Estimates for ideal, clean interfaces

## P63/mmc Ti2AlN(0001) on P63/mmc Ti3Al(20-21)
surrogate r2SCAN+rVV10 results
work per unit area to separate the interface into two free surfaces: 4.58 J/m²

## titanium aluminum carbide 312 (0001)/YIr2(100) stack
surrogate r2SCAN+rVV10 results
work per unit area to separate the interface into two free surfaces: 4.5 J/m²

## strontium(0001)/δ-NbN(100) stack
surrogate r2SCAN+rVV10 results
work per unit area to separate the interface into two free surfaces: 1.18 J/m²

## copper dialuminide (101)/titanium(0001) stack
surrogate r2SCAN+rVV10 results
work per unit area to separate the interface into two free surfaces: 3.6 J/m²

## LaPd3(111)/trititanium aluminide (20-21) stack
surrogate r2SCAN+rVV10 results
work per unit area to separate the interface into two free surfaces: 3.23 J/m²

## lutetium nitride (100)/neodymium aluminate (01-12) stack
surrogate r2SCAN+rVV10 results
work per unit area to separate the interface into two free surfaces: 1.06 J/m²

## C2/c SrGa4O7(110) on Fm-3m BaO(100)
surrogate r2SCAN+rVV10 results
work per unit area to separate the interface into two free surfaces: 1.4 J/m²

## indium monotelluride (111)/AgScSe2(10-14) stack
surrogate r2SCAN+rVV10 results
remark: this method failed a lab check: work of separation
work per unit area to separate the interface into two free surfaces: 0.76 J/m²